{"formula": "ZrTlPbBr7", "sg": "P321", "xc": "ML-r²SCAN+rVV10", "hole mass [m_e]": 1.7}
{"formula": "CuBaTeF", "sg": "P4/nmm", "xc": "ML-DFT (r2SCAN)", "hole mass [m_e]": 0.7}
{"formula": "ordered K0.5Rb0.5SnF3", "sg": "C2", "xc": "ML-r²SCAN+rVV10", "hole mass [m_e]": 1.9}
{"formula": "FrFePO4·6H2O", "sg": "Imm2", "xc": "ML-r²SCAN+U", "hole mass [m_e]": 33}
{"formula": "AgZn2GaO4", "sg": "I-42m", "xc": "ML-HSE06 with spin-orbit coupling where it matters, averaged at 300 K, over all directions", "mean hole mass in HSE06 [mₑ]": 2.2}
{"formula": "Lu2SrO4", "sg": "Cmce", "xc": "ML-HSE06 with spin-orbit coupling where it matters, averaged at 300 K, over all directions", "mean hole mass in HSE06 [mₑ]": 2.2}
{"formula": "Zn3Rb4Te5", "sg": "Cmcm", "xc": "ML-r²SCAN+rVV10", "hole mass [m_e]": 1.3}
{"formula": "V2SnBaO8", "sg": "P-3", "xc": "ML-r²SCAN+U", "hole mass [m_e]": 4}
{"formula": "CuLiF5", "sg": "C2/c", "xc": "ML-DFT (r2SCAN)", "hole mass [m_e]": 1.1}
{"formula": "ULiH2Cl8", "sg": "P-1", "xc": "ML-r²SCAN+rVV10", "hole mass [m_e]": 25}
{"formula": "Al2Zn3O6", "sg": "P1", "xc": "ML-DFT (r2SCAN)", "hole mass [m_e]": 3}
{"formula": "KCs5H6", "sg": "C2/m", "xc": "ML-r²SCAN+rVV10", "hole mass [m_e]": 0.9}
{"formula": "C16H15NbO2", "sg": "P-1", "xc": "ML-r²SCAN+rVV10", "hole mass [m_e]": 12}
{"formula": "Cs2PbCdF6", "sg": "P-62m", "xc": "ML-DFT (r2SCAN)", "hole mass [m_e]": 1.5}
{"formula": "SrTiF6", "sg": "Fm-3m", "xc": "ML-DFT (r2SCAN)", "hole mass [m_e]": 9}
{"formula": "C8H10I2N6Zn", "sg": "P-1", "xc": "ML-r²SCAN+rVV10", "hole mass [m_e]": 6}